Surrogate-model predictions

{"formula": "monoclinic HfO2", "sg": "P21/c, monoclinic", "case": "C-As pair (C_Hf–As_O)", "xc": "ML-predicted hybrid DFT (HSE06)", "pair binding energy (positive if bound) for neutral pair from neutral constituents [eV]": 2.69}